1. InSb₀.₁₂₅As₀.₈₇₅/Al₀.₈₇₅Ga₀.₁₂₅As₀.₁₂₅Sb₀.₈₇₅ heterojunction, strained to InAs (001): ML-HSE06+SOC (remark: this method failed a lab check) conduction-band edge of Al₀.₈₇₅Ga₀.₁₂₅As₀.₁₂₅Sb₀.₈₇₅ above that of InAs₀.₈₇₅Sb₀.₁₂₅ 1.3 eV
2. In₀.₁₈₇₅Al₀.₁₂₅Ga₀.₆₈₇₅As/GaP heterojunction, strained to InP (001): ML-HSE06+SOC (remark: this method failed a lab check) conduction-band edge of GaP above that of In₀.₁₈₇₅Al₀.₁₂₅Ga₀.₆₈₇₅As 0.1 eV
3. Ga₀.₅In₀.₅P/Al₀.₇₅Ga₀.₂₅P₀.₈₇₅Sb₀.₁₂₅ heterojunction, strained to InP (110): ML-HSE06+SOC (remark: this method failed a lab check) conduction-band edge of Al₀.₇₅Ga₀.₂₅P₀.₈₇₅Sb₀.₁₂₅ above that of In₀.₅Ga₀.₅P 0.1 eV
4. In0.6875Ga0.3125As/Al0.125Ga0.875As0.1875P0.8125 on GaAs(001): ML-HSE06+SOC (remark: this method failed a lab check) conduction-band edge of Al₀.₁₂₅Ga₀.₈₇₅As₀.₁₈₇₅P₀.₈₁₂₅ above that of In₀.₆₈₇₅Ga₀.₃₁₂₅As 0.6 eV
5. InAs0.25P0.75/AlP on GaAs(001): ML-HSE06+SOC (remark: this method failed a lab check) conduction-band edge of AlP above that of InAs₀.₂₅P₀.₇₅ 0.0 eV
6. Al₀.₉₃₇₅In₀.₀₆₂₅As/Ga₀.₄₃₇₅Al₀.₅₆₂₅As heterojunction, strained to GaAs (110): ML-HSE06+SOC (remark: this method failed a lab check) conduction-band edge of Al₀.₅₆₂₅Ga₀.₄₃₇₅As above that of In₀.₀₆₂₅Al₀.₉₃₇₅As 0.2 eV
7. InP₀.₀₆₂₅As₀.₉₃₇₅/In₀.₁₈₇₅Al₀.₈₁₂₅As₀.₆₂₅Sb₀.₃₇₅ heterojunction, strained to AlAs₀.₈₁₂₅P₀.₁₈₇₅ (001): ML-HSE06+SOC (remark: this method failed a lab check) conduction-band edge of In₀.₁₈₇₅Al₀.₈₁₂₅As₀.₆₂₅Sb₀.₃₇₅ above that of InAs₀.₉₃₇₅P₀.₀₆₂₅ 0.7 eV
8. Zn₀.₃₇₅Cd₀.₆₂₅S₀.₀₆₂₅Se₀.₉₃₇₅/Zn₀.₈₁₂₅Mg₀.₁₈₇₅Se₀.₈₁₂₅Te₀.₁₈₇₅ heterojunction, strained to InAs (001): ML-HSE06+SOC (remark: this method failed a lab check) conduction-band edge of Zn₀.₈₁₂₅Mg₀.₁₈₇₅Se₀.₈₁₂₅Te₀.₁₈₇₅ above that of Zn₀.₃₇₅Cd₀.₆₂₅S₀.₀₆₂₅Se₀.₉₃₇₅ 0.5 eV
9. AlP0.375Sb0.625/MgSe on Zn0.75Cd0.25Se(001): ML-HSE06+SOC (remark: this method failed a lab check) conduction-band edge of MgSe above that of AlP₀.₃₇₅Sb₀.₆₂₅ 0.1 eV
10. Hg₀.₂₅Cd₀.₅₆₂₅Mg₀.₁₈₇₅S/In₀.₃₁₂₅Ga₀.₆₈₇₅As₀.₉₃₇₅P₀.₀₆₂₅ heterojunction, strained to GaAs (110): ML-HSE06+SOC (remark: this method failed a lab check) conduction-band edge of In₀.₃₁₂₅Ga₀.₆₈₇₅As₀.₉₃₇₅P₀.₀₆₂₅ above that of Hg₀.₂₅Cd₀.₅₆₂₅Mg₀.₁₈₇₅S 0.4 eV
11. Zn₀.₆₈₇₅Hg₀.₃₁₂₅Se/GaSb₀.₅As₀.₅ heterojunction, strained to InP (001): ML-HSE06+SOC (remark: this method failed a lab check) conduction-band edge of GaAs₀.₅Sb₀.₅ above that of Hg₀.₃₁₂₅Zn₀.₆₈₇₅Se 0.4 eV
12. Ga₀.₆₈₇₅Al₀.₃₁₂₅As/Ge₀.₉₆₈₇₅Si₀.₀₃₁₂₅ heterojunction, strained to Al₀.₃₁₂₅Ga₀.₆₈₇₅As (001): ML-HSE06+SOC (remark: this method failed a lab check) conduction-band edge of Si₀.₀₃₁₂₅Ge₀.₉₆₈₇₅ above that of Al₀.₃₁₂₅Ga₀.₆₈₇₅As -0.2 eV